# ML estimates for known or invented materials

AgBTe2 in I-42d, no. 122, paired Ag-on-B and B-on-Ag antisites, charge: 0 by ML-r²SCAN+rVV10 => ΔE for site exchange of a nearby atom pair 1.8 eV